Machine-learning estimates, not calculations

* ceria (CeO2) (space group Fm-3m), Cl at a site normally held by O in the first coordination shell of a single Si atom replacing Ce: ML-HSE06 (remark: shallow levels aren't counted) transition level above valence band (+4/+3) 0.39 eV
* 3C-SiC, Bi substituting for C immediately neighbouring Sc at a site normally held by Si: ML-predicted HSE06 (remark: shallow levels aren't counted) E_C − ε(+2/+1) 1.9 eV
* β-Si3N4 (space group P63/m), Re at a site normally held by Si paired with the Hf_Si substitutional defect at nearest-neighbour distance: surrogate HSE06 (remark: shallow levels aren't counted) (0/-1) level measured from the valence band maximum 3.86 eV
* monoclinic HfO₂, vanadium hopping between interstitial positions, triply positive: ML-predicted HSE06 migration barrier 2.58 eV